Within ML-r²SCAN+rVV10, a neutral vacant selenium site (Va_Se) in Mg₃CdSe₄ in P4̄3m, no. 215 (under selenium-rich conditions) is found to have an E_form of 3.8 eV.

Within ML-HSE06 + SOC, the junction between InP and Al₀.₂₅Ga₀.₇₅As₀.₅Sb₀.₅ on InP(001) (remark: this method failed a lab check) is found to have a valence band offset (first layer relative to the second layer) of -0.7 eV.